ML estimates for materials that may not exist.

Q: What does ML-r2SCAN+rVV10 give for In<sub>8</sub>Ga<sub>2</sub>FeTe<sub>9</sub>S<sub>3</sub> in R3m (remark: without LO-TO splitting)?
A: The ω<sub>max</sub>(Γ) is 314 cm^-1.

Task: estimate the ML-r2SCAN+rVV10 result for Ge25Mg7Se8O24 in R3m (remark: without LO-TO splitting).
Answer: ω<sub>max</sub>(Γ) 704 cm^-1

Task: estimate the ML-DFT (r2SCAN) result for BeZn2At2I4 in Pc (remark: without LO-TO splitting).
Answer: ω<sub>max</sub>(Γ) 458 cm^-1

Task: estimate the ML-r2SCAN+rVV10 result for TlLaSeS in R3m (remark: without LO-TO splitting).
Answer: ω<sub>max</sub>(Γ) 212 cm^-1

Q: What does ML-DFT (r2SCAN) give for wurtzite-derived Zn<sub>3</sub>MoN<sub>4</sub> (remark: without LO-TO splitting)?
A: The ω<sub>max</sub>(Γ) is 860 cm^-1.

Task: estimate the ML-r2SCAN+U result for Nb<sub>3</sub>V<sub>10</sub>As<sub>2</sub>O<sub>30</sub> in P-1 (remark: without LO-TO splitting).
Answer: ω<sub>max</sub>(Γ) 970 cm^-1

Q: What does ML-DFT (r2SCAN) give for chromium iron boride (CrFeB<sub>8</sub>) in P2<sub>1</sub>2<sub>1</sub>2 (remark: without LO-TO splitting)?
A: The ω<sub>max</sub>(Γ) is 1009 cm^-1.

Q: What does ML-DFT (r2SCAN) give for strontium yttrium tin oxide (SrY<sub>2</sub>SnO<sub>6</sub>) in R3 (remark: without LO-TO splitting)?
A: The ω<sub>max</sub>(Γ) is 619 cm^-1.

Q: What does ML-DFT (r2SCAN) give for Na4SnCl6 in Cmcm (remark: without LO-TO splitting)?
A: The ω<sub>max</sub>(Γ) is 252 cm^-1.

Task: estimate the ML-r2SCAN+rVV10 result for C<sub>15</sub>H<sub>16</sub>ClN<sub>3</sub>O<sub>4</sub> in P-1 (remark: without LO-TO splitting).
Answer: ω<sub>max</sub>(Γ) 3244 cm^-1

Task: estimate the ML-DFT (r2SCAN) result for magnesium gallium hafnium nitride (MgGa<sub>2</sub>HfN<sub>4</sub>) in I-42m (remark: without LO-TO splitting).
Answer: ω<sub>max</sub>(Γ) 722 cm^-1

Q: What does ML-r2SCAN+U+rVV10 give for rubidium hexachlorotitanate(IV) in Fm-3m (remark: without LO-TO splitting)?
A: The ω<sub>max</sub>(Γ) is 345 cm^-1.

Q: What does ML-r2SCANh give for Cs<sub>3</sub>Nd(PO<sub>4</sub>)<sub>2</sub> in P-3m1 (remark: without LO-TO splitting)?
A: The ω<sub>max</sub>(Γ) is 1128 cm^-1.

Task: estimate the ML-r2SCAN+rVV10 result for rubidium plutonium chloride (Rb<sub>2</sub>PuCl<sub>6</sub>) in P-3m1 (remark: without LO-TO splitting).
Answer: ω<sub>max</sub>(Γ) 300 cm^-1

Q: What does ML-DFT (r2SCAN) give for ferric orthophosphate in P3<sub>1</sub>21 (remark: without LO-TO splitting)?
A: The ω<sub>max</sub>(Γ) is 1168 cm^-1.

Task: estimate the ML-r2SCAN+rVV10 result for spinel CdSc<sub>2</sub>Se<sub>4</sub> (remark: without LO-TO splitting).
Answer: ω<sub>max</sub>(Γ) 295 cm^-1